{"compound": "magnesium vanadium oxide (MgVO3)", "space_group": "R-3", "system": "(20-25)-oriented surface, from the bulk band edges", "method": "ML-r²SCAN", "ionisation energy [eV]": 5.33}
{"compound": "potassium yttrium copper selenide (K2Y4Cu4Se9)", "space_group": "C2/m", "system": "(130)-oriented surface", "method": "ML-r²SCAN", "ionisation energy [eV]": 4.34}
{"compound": "MgSe/ZnS0.3125Te0.6875 heterostructure on a (110) InP substrate", "method": "ML-HSE06+SOC", "remark": "this method failed a lab check", "valence band discontinuity ΔEv (positive if higher in the first layer) [eV]": -1.61}
{"compound": "lead tantalum oxide (PbTa2O6)", "space_group": "C2/c", "system": "(100)-oriented surface", "method": "ML-r2SCAN+rVV10", "ionisation energy [eV]": 5.60}
{"compound": "Ir3Co gate electrode on ZrO2", "method": "ML-r²SCAN", "remark": "a learned potential made the glass; this method failed a lab check", "effective gate work function φm,eff [eV]": 4.79}
{"compound": "Pd3Ge2", "space_group": "Cmcm", "system": "(010) surface", "method": "ML-r2SCAN+rVV10", "surface formation energy [J/m^2]": 1.44}
{"compound": "Sc2YAl3 intermetallic", "space_group": "Imma", "method": "ML-r²SCAN", "plasma frequency ωp [eV]": 3.41}
{"compound": "Sn7Mg2As2Te8", "space_group": "R-3m", "method": "ML-r²SCAN", "E_form [eV per atom]": -0.35}